{"formula": "IrGa on AlP(001)", "xc": "ML-r²SCAN with HSE06 band edges", "remark": "this method failed a lab check", "Schottky barrier height for electrons [eV]": 0.75}
{"formula": "YSn3/O-terminated diamond(111) interface", "xc": "ML-r²SCAN with HSE06 band edges", "remark": "this method failed a lab check", "Schottky barrier height for electrons [eV]": 4.47}
{"formula": "ZrGa2/H-terminated diamond(111) interface", "xc": "ML-r²SCAN with HSE06 band edges", "remark": "this method failed a lab check", "Schottky barrier height for electrons [eV]": 4.71}
{"formula": "Rh2Sn on ZnO(10-10)", "xc": "ML-r²SCAN with HSE06 band edges", "remark": "this method failed a lab check", "Schottky barrier height for electrons [eV]": 0.16}
{"formula": "Mo3P/N-terminated diamond(100) interface", "xc": "ML-r²SCAN with HSE06 band edges", "remark": "this method failed a lab check", "Schottky barrier height for electrons [eV]": 3.35}
{"formula": "HfNi2Ga/Si(111) interface, with segregated Au", "xc": "ML-r²SCAN with HSE06 band edges", "remark": "this method failed a lab check", "Schottky barrier height for electrons [eV]": 0.44}
{"formula": "CuAl2/AlGaN2(000-1) interface", "xc": "ML-r²SCAN with HSE06 band edges", "remark": "this method failed a lab check", "Schottky barrier height for electrons [eV]": 1.46}
{"formula": "LaRu2/3C-SiC(100) interface", "xc": "ML-r²SCAN with HSE06 band edges", "remark": "this method failed a lab check", "Schottky barrier height for electrons [eV]": 0.50}
{"formula": "La3Se4/Si(110) interface", "xc": "ML-r²SCAN with HSE06 band edges", "remark": "this method failed a lab check", "Schottky barrier height for electrons [eV]": 0.37}
{"formula": "TiAl3 on H-terminated diamond(111)", "xc": "ML-r²SCAN with HSE06 band edges", "remark": "this method failed a lab check", "Schottky barrier height for electrons [eV]": 4.82}
{"formula": "Ti2Pd/c-BN(001) interface", "xc": "ML-r²SCAN with HSE06 band edges", "remark": "this method failed a lab check", "Schottky barrier height for electrons [eV]": 3.02}
{"formula": "Ni3Si/c-BN(001) interface", "xc": "ML-r²SCAN with HSE06 band edges", "remark": "this method failed a lab check", "Schottky barrier height for electrons [eV]": 3.43}